Machine-learning estimates, not calculations

Q: What does ML-predicted r²SCAN+rVV10 give for actinium dihydride (111) covered by bismuth ruthenate (111)?
A: The work of separation is 3.79 J/m2.

Q: What does ML-predicted r²SCAN+rVV10 give for CuAu3(110) covered by TaIr3(100)?
A: The work of separation is 4.16 J/m2.

Q: What does ML-predicted r²SCAN+rVV10 give for indium monoselenide (0001) [P63/mmc] covered by tungsten disulfide (0001)?
A: The work of separation is 0.28 J/m2.

Q: What does ML-predicted r²SCAN+rVV10 give for I41/a BaWO4(101) on Ama2 Sr2SnS4(100)?
A: The work of separation is 0.53 J/m2.

Task: estimate the ML-predicted r²SCAN+rVV10 result for magnesium germanide (110) covered by LaGa2(10-12) (remark: this method failed a lab check: work of separation).
Answer: work of separation 1.43 J/m2

Q: What does ML-predicted r²SCAN+rVV10 give for α-W(110) covered by YGa2(0001)?
A: The work of separation is 3.62 J/m2.

Q: What does ML-predicted r²SCAN+rVV10 give for zinc hexafluorostannate (01-12) covered by rhodium trifluoride (01-12)?
A: The work of separation is 1.63 J/m2.

Task: estimate the ML-predicted r²SCAN+rVV10 result for the calcium(001)/K-terminated cubic perovskite-type potassium magnesium fluoride (001) interface (remark: this method failed a lab check: a work of adhesion's change between two substrates).
Answer: work of separation 0.22 J/m2

Q: What does ML-predicted r²SCAN+rVV10 give for I4/m Zr5Te4(110) on Pnma SnS(100) (remark: this method failed a lab check: work of separation)?
A: The work of separation is 0.48 J/m2.

Task: estimate the ML-predicted r²SCAN+rVV10 result for P63/mmc Pt2Si3(0001) on Pnma ZrGe(001).
Answer: work of separation 2.51 J/m2

Task: estimate the ML-predicted r²SCAN+rVV10 result for Pm-3m ScAl3(110) on I-42d CuInSe2(110) (remark: this method failed a lab check: work of separation).
Answer: work of separation 1.64 J/m2

Task: estimate the ML-predicted r²SCAN+rVV10 result for Fm-3m Pt(111) on Pm-3m MgPd(100).
Answer: work of separation 3.74 J/m2

Task: estimate the ML-predicted r²SCAN+rVV10 result for nickel(100) covered by niobium(110).
Answer: work of separation 4.83 J/m2

Q: What does ML-predicted r²SCAN+rVV10 give for rhombohedral copper aluminum oxide (01-12) covered by barium metaplumbate (001)?
A: The work of separation is 1.6 J/m2.

Q: What does ML-predicted r²SCAN+rVV10 give for ruthenium aluminide (110) covered by Ba2Nb5O9(001)?
A: The work of separation is 2.17 J/m2.

Q: What does ML-predicted r²SCAN+rVV10 give for TbHg(111) covered by LuRh2(111)?
A: The work of separation is 3.92 J/m2.